A fitted model's guesses for real and hypothetical materials (not simulated directly).

Crystal & Space group & Case & Functional & Remark & Midgap formation energy [eV] \\
\hline
monoclinic Ge1 O6 Se2 & P2$_1$/c & Cl-for-O substitution, at the allowed chemical potentials that minimize its formation energy & ML-r²SCAN with HSE06 band edges & further charges may be stable & 2.42 \\